Q: What does ML-r2SCAN give for a neutral vacancy on the titanium sublattice in Ti4Ta2C5 (P2/m) (Ti-rich regime)?
A: The formation enthalpy is 5.41 eV.

Task: estimate the ML-r2SCAN+rVV10 result for glassy Nb0.42Ta0.35Ti0.15La0.08O2.345 (remark: a learned potential made the glass).
Answer: energy of formation from the elements -3.05 eV atom⁻¹

Task: estimate the ML-r2SCAN and r2SCAN+rVV10 result for LiCa2I2Cl2F (P1).
Answer: total (electronic + ionic) dielectric constant 6.6

Task: estimate the ML-HSE06 result for Mg3SnO2(PO4)2(100) (P21/c) (from the bulk band edges).
Answer: E_vac − E_VBM 8.75 eV